Estimated by a model fitted to DFT

crystal & theory & remark & work of separation [J/m²] \\
\hline
Tm$_{2}$O$_{2}$S(01$\bar{1}$1) [P$\bar{3}$m1] deposited on B$_{6}$O(01$\bar{1}$2) [R$\bar{3}$m] & surrogate r2SCAN+rVV10 & - & 2.27 \\
TiN(100) [Fm$\bar{3}$m] deposited on Li$_{2}$CeN$_{2}$(0001) [P$\bar{3}$m1] & surrogate r2SCAN+rVV10 & this method failed a lab check: work of separation & 1.26 \\
I41md NbAs(001) on Fm-3m BaO(100) & surrogate r2SCAN+rVV10 & this method failed a lab check: work of separation & 1.43 \\
ErMg(100) [Pm$\bar{3}$m] deposited on Ca$_{2}$Ga$_{2}$O$_{5}$(110) [Ima2] & surrogate r2SCAN+rVV10 & this method failed a lab check: work of separation & 2.38 \\
Co$_{2}$Si(101) [Pnma] deposited on YZn(100) [Pm$\bar{3}$m] & surrogate r2SCAN+rVV10 & - & 3.8 \\
Ti$_{3}$AlC(100) [Pm$\bar{3}$m] deposited on Zr$_{5}$Al$_{3}$C(10$\bar{1}$0) [P6$_{3}$/mcm] & surrogate r2SCAN+rVV10 & - & 3.2 \\
Fm-3m Ca(110) on Ia-3 La2O3(110) & surrogate r2SCAN+rVV10 & this method failed a lab check: work of separation & 1.4 \\
Fm-3m ScSe(100) on R-3 CaSnO3(0001) & surrogate r2SCAN+rVV10 & this method failed a lab check: work of separation & 0.76 \\
ZrTe(11$\bar{2}$0) [P$\bar{6}$m2] deposited on Ta(100) [Im$\bar{3}$m] & surrogate r2SCAN+rVV10 & - & 2.66 \\
Au(100) [Fm$\bar{3}$m] deposited on CuAu(110) [P4/mmm] & surrogate r2SCAN+rVV10 & - & 2.68 \\
TiW(111) [Fd$\bar{3}$m] [bcc (111)] deposited on ZrTe$_{5}$(010) [Cmcm] & surrogate r2SCAN+rVV10 & - & 2.37 \\
TaTe$_{4}$(100) [P4/mcc] deposited on Ni$_{3}$P(110) [I$\bar{4}$] & surrogate r2SCAN+rVV10 & - & 1.01 \\
Zn(0001) [P6$_{3}$/mmc] deposited on Na(100) [Im$\bar{3}$m] & surrogate r2SCAN+rVV10 & - & 0.84 \\
Cu$_{2}$GeTe$_{3}$(101) [Imm2] deposited on InS(101) [Pnnm] & surrogate r2SCAN+rVV10 & this method failed a lab check: work of separation & 0.65 \\
LaZn(111) [Pm$\bar{3}$m] deposited on CoSn(20$\bar{2}$1) [P6/mmm] & surrogate r2SCAN+rVV10 & - & 2.46 \\
Ti$_{2}$Se(010) [Pnnm] deposited on HfTe$_{2}$(0001) [P$\bar{3}$m1] & surrogate r2SCAN+rVV10 & - & 1.08 \\
Ce(001) bonded to TaN-terminated ε-TaN-type TaN(0001) & surrogate r2SCAN+rVV10 & this method has passed no lab check, and failed one on pairs that react & 4.04 \\
P42/nmc HfO2(101) on I41/amd CaCrO4(100) & surrogate r2SCAN+rVV10 & - & 1.09 \\
PdGa(111) [P2$_{1}$3] deposited on Ni$_{3}$Sn$_{4}$(001) [C2/m] & surrogate r2SCAN+rVV10 & - & 2.55 \\
Al(111) bonded to polar orthorhombic hafnia-type ZrO$_{2}$(110) & surrogate r2SCAN+rVV10 & this method failed a lab check: a work of adhesion's change between two substrates & 1.44 \\
Al(111) [Fm$\bar{3}$m] deposited on MgAg(100) [Pm$\bar{3}$m] & surrogate r2SCAN+rVV10 & - & 1.89 \\
La$_{2}$BiO$_{2}$(101) [I4/mmm] deposited on TaN(10$\bar{1}$0) [P$\bar{6}$2m] & surrogate r2SCAN+rVV10 & - & 2.24 \\
I41/amd Sn(100) on I41/a CaWO4(101) & surrogate r2SCAN+rVV10 & this method failed a lab check: work of separation & 0.42 \\
Cmcm YGe(010) on C2/c Cu6Sn5(110) & surrogate r2SCAN+rVV10 & - & 2.11 \\